## PrPdIn4(001) slab (Pmma)
ML-r2SCAN+rVV10 results
WF: 3.82 eV

## TiRh3 (Fm-3m), (100) surface
ML-r2SCAN+rVV10 results
WF: 4.62 eV